These calculated values have been blurred a little, so none is exact

ZnSe (F-43m), Al migration by the interstitial mechanism, zinc-blende, charge +1 by approximate HSE06 hybrid DFT → migration barrier in all three dimensions 0.9 eV